Please note that all values here are machine-learned estimates of the indicated method's results, not actual calculations or measurements. Some random noise has been added.

Property: segregation energy (best interface site versus semiconductor bulk, negative values favour pile-up); system: one N atom in an interstitial position in the interfacial region of IrO2/SiGe(001) (remark: an idealized interface); ML-predicted r2SCAN value: -1.9 eV.
For the pair stabilization energy (energy saved by combining two neutral defects into a neutral complex) of Sn occupying one Ge site with an interstitial Cr atom as its nearest neighbour in Ge (Fd-3m), ML-predicted HSE06 yields 0.2 eV.
The pair binding energy (neutral charge states, negative if unbound) that ML-predicted HSE06 assigns to an interstitial vanadium atom with the Ni-on-Si substitution as its nearest neighbour in SiGe, ordered as zinc blende (the real alloy is random) is 1.9 eV.
The ML-predicted r2SCAN prediction for the energy of segregation (dopant at the optimal interface site minus dopant in the semiconductor) of the Na interstitial where HfOs (relaxed from COD 1523505) meets Si(110) (remark: an idealized interface) is -0.5 eV.
We consider a complex of substitutional In on the Ge site and a single vanadium atom replacing Ge at nearest-neighbour separation in Ge (Fd-3m), for which the ML-predicted HSE06 pair stabilization energy (energy saved by combining two neutral defects into a neutral complex) is 0.6 eV.
Note that the ML-predicted r2SCAN bulk-to-interface transfer energy (dopant energy at the best interface site minus that in the semiconductor) for the Mo_i defect at the ScCo/Si(110) interface (remark: an idealized interface) is -2.41 eV.
Property: solute segregation energy (energy with the dopant at its preferred interface site less that with it in the semiconductor); system: an interstitial Ta atom where WSi2 (MoSi2 type) meets Ge(001) (remark: an idealized interface); ML-predicted r2SCAN value: -4.1 eV.
The dopant segregation energy for Sb on SiGe(110) with the In-on-Si substitution at the interface (remark: an idealized interface), according to ML-predicted r2SCAN, is about -1.0 eV.
With exchange and correlation described by ML-predicted HSE06, the neutral-pair binding energy (positive when the pair is more stable than its separate neutral parts) for the first-neighbour pair formed by a single Cu interstitial and an extra Au atom between lattice sites in hafnon, HfSiO4 is 3.1 eV.
Applied to Ti at an interstitial site directly beside one F atom in an interstitial position in silicon, ML-predicted HSE06 gives the association energy (energy released on pairing, with all species neutral) as 1.11 eV.
The table lists the ML-predicted r2SCAN segregation energy (dopant energy at the best interface site minus that inside the semiconductor) for a single Be atom replacing Ge at the interface between TiCu2Al (relaxed from COD 1541231) and Ge(111) (remark: an idealized interface) as -1.3 eV.
According to ML-predicted HSE06, the interstitial trapping energy (energy before capture minus energy after, neutral charge states throughout) for F at an interstitial site trapped by a single Ga2V defect in Si equals 2.67 eV.
In ML-predicted r2SCAN+rVV10, the interfacial work of separation (both surfaces relaxed, impurity retained by the one that binds it more strongly) associated with the interface between Au(111) and ζ-Fe2N-type W2C(111) containing B at 13.2 atoms per nm² (remark: this method has passed no lab check, and failed one on pairs that react) is 2.1 J/m².
Property: segregation energy; system: the amorphous HfTiO4/Si(001) heterointerface hosting substitutional Te (remark: an idealized interface; a learned potential made the glass); ML-predicted r2SCAN value: -1.59 eV.
